Estimates, from a fitted model

# ML-estimated volume per atom [Å³]; ML-estimated shear modulus [gigapascals]; ML-estimated thermal conductivity [W/(m K)]; ML-estimated Debye temperature θ_D [kelvin]; ML-estimated formation enthalpy [eV atom⁻¹]
CdAsH8C6AgO3 (C2/c, no. 15) is 11.51, 8.1, 1.33, 240, -0.27
NaH4SNO4 is 10.21, 12.1, 1.04, 360, -1.15
K2OS5V is 24.0, 8.8, 1.10, 220, -1.13
CaCo2Sb2 is 19.48, 36.5, 14.7, 260, -0.45
Sm3Si2BrO8 is 14.08, 57, 1.99, 410, -3.49
Fe0.02Co2.98N2 is 9.48, 75, 8.9, 450, -0.01
Gd3Ga4Rh4 is 18.45, 38.4, 12.6, 230, -0.83
Al2Te3ClS9 (Pca21, no. 29) is 26.1, 10.7, 1.08, 200, -0.48